Predictions of a model fitted to DFT for possibly hypothetical materials.

compound  space group  system  theory  specific surface energy [J m-2]
KCaIn2Ta3WRh12  P-1  (1 0 1) facet  ML-r²SCAN  1.4
Ac2Si2S7  P21/c  (0 1 0) facet  ML-r²SCAN  0.4